Learned estimates of DFT results for real and hypothetical materials (not simulated directly):

Q: What does ML-DFT-r2SCAN give for one calcium and one antimony atom with their lattice sites swapped in Pt15Ca4Sb in P4/mmm, No. 123 (charge: 0)?
A: The energy to exchange two nearby atoms is -0.05 eV.

Q: What does ML-DFT-r2SCAN give for Y and Ni on each other's sites in NiY in Pm-3m (charge: 0)?
A: The energy to exchange two nearby atoms is 3.40 eV.

Task: estimate the ML-DFT-HSE06 result for an As monovacancy (VAs) in ThAs2 (thorium diarsenide) in P21/c, No. 14 (remark: further charges may be stable).
Answer: transition level above valence band (+1/0) 0.26 eV

Task: estimate the ML-r2SCAN on a learned potential's paths result for Ag migration by the interstitial mechanism in ScAg in Pm-3m (path: the easiest).
Answer: migration barrier 0.21 eV

Task: estimate the ML-r2SCAN+rVV10 result for YCl2 (yttrium dichloride) in P63/mmc, No. 194.
Answer: shear modulus 15.5 GPa

Q: What does ML-DFT-r2SCAN give for Ta4IrNiCa2 in Pmc21, No. 26?
A: The plasma frequency is 2.66 eV.

Q: What does ML-DFT-HSE06 give for C4H14Br2N2 in P21/c, No. 14?
A: The estimated band gap is 6.16 eV.

Task: estimate the ML-DFT-r2SCAN result for YTlO3 in P3m1, No. 156.
Answer: estimated band gap 1.23 eV

Task: estimate the ML-r2SCAN+rVV10 result for amorphous Al44Zr41Ir15 oxynitride with 28% N (remark: a learned potential made the glass).
Answer: Young's modulus 150 GPa

Q: What does ML-r2SCAN with HSE06 band edges give for Nb on Hf's site in Ca6HfO8 in Fm-3m (remark: further charges may be stable)?
A: The transition level above valence band (+1/0) is 4.40 eV.

Q: What does ML-DFT-r2SCAN give for a neutral Ra monovacancy (VRa) in TiRa2O4 in P21/c, No. 14 (in the radium-rich limit)?
A: The defect formation energy is 8.49 eV.

Q: What does ML-r2SCAN+rVV10 with HSE06 band edges give for the Sr(0001)/InSe(0001) [P63/mmc] contact (remark: this method failed a lab check)?
A: The electron barrier is 0.57 eV.